compound, symmetry, functional, bulk modulus [GPa]
Mg2Hf6C7, "Fm-3m, #225", ML-DFT (r2SCAN), 195